Rough figures, taken from calculations and perturbed at random

cubic Sc2O3 [Ia-3], complex of the O vacancy and a vacant O site | approximate HSE06 | thermodynamic charge transition level (+2/+1) from the valence band: 3.81 eV
α-Al2O3, F_O substitutional defect in the first coordination shell of a single Mg atom replacing Al | approximate HSE06 | +1/0 thermodynamic level (from VBM): 0.57 eV